Surrogate-model predictions

{"formula": "cubic NbO(100)/tetragonal Ta2Ni(110) interface", "xc": "ML-estimated r²SCAN+rVV10", "W_sep [J/m²]": 4.46}
{"formula": "I41/a BaWO4(001) on P4/nmm LaCuOS(102)", "xc": "ML-estimated r²SCAN+rVV10", "W_sep [J/m²]": 0.86}